1. Pm-3n Nb3Ge(110) on P42/mnm MnO2(100): ML-r2SCAN+rVV10 (remark: this method failed a lab check) separation work 5.16 J/m2